Surrogate-model predictions

| Compound | Symmetry | System | Theory | Binding energy (positive if they attract) (Ge_Hf(-2) + Ni_i(-1) → Ge_Hf–Ni_i(-3)) [eV] |
|---|---|---|---|---|
| HfSiO4 | I41/amd | Ge on Hf's site next to interstitial Ni | ML-estimated HSE06 | 0.54 |